Mg2Ir2NiMnV2 (P-4m2, no. 115)
functional: ML-r2SCAN
daylight through a 10 nm film: 19 %

Mg14ZnSb (Amm2)
functional: ML-r2SCAN
daylight through a 10 nm film: 19 %

Pd3Y2 (Cmce, no. 64)
functional: ML-r2SCAN
daylight through a 10 nm film: 30 %

ZnNi5Sc12 (Immm, no. 71)
functional: ML-r2SCAN
daylight through a 10 nm film: 27 %

BaFeBe3 (I4mm)
functional: ML-r2SCAN
daylight through a 10 nm film: 34 %

CoSrCaO4 (I4mm, no. 107)
functional: ML-r2SCAN+U
daylight through a 10 nm film: 58 %

Ac4NTeSn2 (Pmn21, no. 31)
functional: ML-r2SCAN
daylight through a 10 nm film: 38 %

CaLa2YSb4 (P2/m)
functional: ML-r2SCAN+rVV10
daylight through a 10 nm film: 51 %